Surrogate-model predictions for possibly hypothetical materials (not calculations).

Task: estimate the ML model of a learned potential result for amorphous Ga8As7Te85.
Answer: mass density (ρ) 5.65 g/cc

Q: What does an ML model of a learned potential give for non-crystalline Si0.76Al0.17Ta0.07O1.037N0.609?
A: The mass density (ρ) is 3.14 g/cc.

Task: estimate the ML model of a learned potential result for amorphous Al63Mg37 oxide.
Answer: mass density (ρ) 2.87 g/cc

Task: estimate the ML model of a learned potential result for amorphous Sb44Y39Ti17 oxynitride with 14% N.
Answer: mass density (ρ) 5.03 g/cc

Q: What does an ML model of a learned potential give for amorphous Si83Sc17 oxide?
A: The mass density (ρ) is 2.35 g/cc.

Task: estimate the ML model of a learned potential result for non-crystalline Ge9Te10Se25O56 (at.%).
Answer: mass density (ρ) 4.09 g/cc

Q: What does an ML model of a learned potential give for non-crystalline (MgO)0.55(SiO2)0.33(TiO2)0.12?
A: The mass density (ρ) is 2.89 g/cc.

Task: estimate the ML model of a learned potential result for non-crystalline Si0.4Mg0.35Y0.25O1.37N0.103.
Answer: mass density (ρ) 3.46 g/cc

Q: What does an ML model of a learned potential give for non-crystalline Si0.64La0.21Al0.15O1.279N0.361?
A: The mass density (ρ) is 3.54 g/cc.

Q: What does an ML model of a learned potential give for non-crystalline Ge18Sb13Te35Se34 (at.%)?
A: The mass density (ρ) is 4.98 g/cc.

Task: estimate the ML model of a learned potential result for non-crystalline Ga29As34S37 (at.%).
Answer: mass density (ρ) 3.88 g/cc

Q: What does an ML model of a learned potential give for non-crystalline (Sc2O3)0.274(MgO)0.382(SiO2)0.344?
A: The mass density (ρ) is 3.22 g/cc.